Output of a DFT surrogate for real and hypothetical materials (not calculations)

- AgO2Tb (P63/mmc): ML-r2SCAN cohesive energy 5.7 eV/atom
- CNi3Se (P21/m): ML-r2SCAN cohesive energy 4.8 eV/atom
- Bi2Zr5 (C2/m): ML-r2SCAN cohesive energy 5.0 eV/atom
- SrMgRu2In2 (P4mm): ML-r2SCAN cohesive energy 3.7 eV/atom